These calculated values have been blurred a little, so none is exact.

In approximate r²SCAN, the energy at the top of the highest solute-atom jump associated with Ga-vacancy-assisted migration of Ga-site B in β-gallium sesquioxide (q = -3) is about 2.40 eV.
Applied to Al- or Ga-site Be at the Al<sub>0.5</sub>Ga<sub>0.5</sub>As-on-GaAs(001) interface (impurity sheet density 1.56×10¹⁴ cm⁻²), approximate r²SCAN gives the energy difference ΔE for Ga-site substitution in the first Al<sub>0.5</sub>Ga<sub>0.5</sub>As atomic layer, measured from the main interface site as about 0.09 eV.
Approximate HSE predicts the pairing energy (positive = bound) for neutral defects for Y substituting for Ge complexed with Y substituting for Ge in alpha-quartz germanium(IV) oxide (remark: Y_Ge can rearrange into a lower defect) to be 3.33 eV.
For N substituting for O complexed with N substituting for O in rutile germanium(IV) oxide, the pairing energy (positive = bound) for N<sub>O</sub>′ + N<sub>O</sub><sup>×</sup> → (N<sub>O</sub>–N<sub>O</sub>)′ at the approximate HSE level of theory is about -0.6 eV.
For a bilayer with HfS<sub>3</sub> on top of MoSTe (remark: unreliable, as it has next to no gap; this method failed a lab check: barrier for holes), the approximate r²SCAN+rVV10 with HSE06 band edges valence-band offset (bottom layer minus the top layer) is 1.45 eV.
For W substituting for In complexed with Zr substituting for In in c-diindium trioxide, the approximate HSE pairing energy (positive = bound) for W<sub>In</sub><sup>•••</sup> + Zr<sub>In</sub><sup>•</sup> + e⁻ → (W<sub>In</sub>–Zr<sub>In</sub>)<sup>•••</sup> is -0.04 eV.
